K2FrH3 in P-3m1 by ML-r2SCAN+rVV10 → conduction-band effective mass 0.47 m0
P9H11GaN2 in C2/m by ML-r2SCAN+rVV10 → conduction-band effective mass 2.21 m0
Na2Ti5Tl4Ga10O28 in P-42m by ML-DFT-r2SCAN → conduction-band effective mass 2.13 m0
Mn4Y3KO10 in Cc by ML-r2SCAN+U → conduction-band effective mass 2.17 m0